cubic FeS₂(100) with a CsCl-type PrCd(100) overlayer | ML-r2SCAN+rVV10 (remark: this method failed a lab check) | interfacial work of separation: 2.7 J m-2
R-3 Ba2BiSbO6(0001) on Pm-3m LaPd3(110) | ML-r2SCAN+rVV10 (remark: this method failed a lab check) | interfacial work of separation: 2.0 J m-2
columbite CaNb₂O₆(100) with a monoclinic HfS₃(001) overlayer | ML-r2SCAN+rVV10 (remark: this method failed a lab check) | interfacial work of separation: 0.3 J m-2
rhombohedral RbIO₃(112̄0) with a cubic YPt₃(110) overlayer, lattice match 2 | ML-r2SCAN+rVV10 (remark: this method failed a lab check) | interfacial work of separation: 1.4 J m-2
Fm-3m ScS(100) on Fm-3m Au(110) | ML-r2SCAN+rVV10 (remark: this method failed a lab check) | interfacial work of separation: 1.8 J m-2
cubic ZnS(110) with a bcc Na(100) overlayer | ML-r2SCAN+rVV10 (remark: this method failed a lab check) | interfacial work of separation: 0.7 J m-2
I4/mcm CsN3(101) on R-3m B6P(0001) | ML-r2SCAN+rVV10 (remark: this method failed a lab check) | interfacial work of separation: 1.2 J m-2
orthorhombic TiP₂S₆(110) with a hexagonal Ho(101̄0) overlayer | ML-r2SCAN+rVV10 (remark: this method failed a lab check) | interfacial work of separation: 3.3 J m-2